# Estimates from a network trained on simulations for known or invented materials (not simulated directly)

When AuFe<sub>3</sub>Pt<sub>8</sub>Ga<sub>4</sub> (Pmn2<sub>1</sub>, No. 31) is calculated with ML-DFT-r2SCAN, the shear modulus is 53 GPa.

We ran ML-DFT-r2SCAN on Cu<sub>4</sub>Ag<sub>5</sub>Hg<sub>6</sub>Se<sub>13</sub> (R3m, No. 160) and found that its shear modulus is 13 GPa.

We ran ML-r²SCAN+rVV10 on RbMg<sub>3</sub>CdSb<sub>3</sub> (Pmm2, No. 25) and found that its shear modulus is 17 GPa.

We ran ML-DFT-r2SCAN on Sc<sub>4</sub>Ga<sub>2</sub>S (C2/m, No. 12) and found that its shear modulus is 47 GPa.

We ran ML-DFT-r2SCAN on MoCr<sub>2</sub>Ir<sub>3</sub> (Cmmm, No. 65) and found that its shear modulus is 155 GPa.

We ran ML-DFT-r2SCAN on Ta<sub>3</sub>Ti<sub>4</sub>V<sub>4</sub>Ag (I4/mcm, No. 140) and found that its shear modulus is 44 GPa.

When Ca<sub>2</sub>Ni<sub>2</sub>In<sub>3</sub>Sn (Cm, No. 8) is calculated with ML-DFT-r2SCAN, the shear modulus is 38 GPa.

We ran ML-r²SCAN+rVV10 on Po<sub>6</sub>Bi<sub>6</sub>Pb<sub>3</sub>Se<sub>2</sub>S<sub>4</sub> (P-31c, No. 163) and found that its shear modulus is 21 GPa.

We ran ML-DFT-r2SCAN on CsLaF4 (Pnma) and found that its shear modulus is 23 GPa.

We ran ML-DFT-r2SCAN on SrPtPbSeO7 (P4/mmm) and found that its shear modulus is 56 GPa.

We ran ML-DFT-r2SCAN on silver metaniobate (AgNbO<sub>3</sub>) (Cmcm, No. 63) and found that its shear modulus is 67 GPa.

When Zn5Ga2S8 (I-4m2) is calculated with ML-DFT-r2SCAN, the shear modulus is 34 GPa.